Estimates, from a fitted model

# ML-estimated C_11 [GPa]
Nb0.92Cr2.08 320
N1 O4 17.3
Ag1 Cd1 F3 120
Cr2Cu2O5 264
Cr3 Gd1 (P63/mmc) 162
Ca1 Cs2 O2 75
Cu3 Ga2 Lu2 Ni8 204
Br2 Cr1 K1 S1 46.3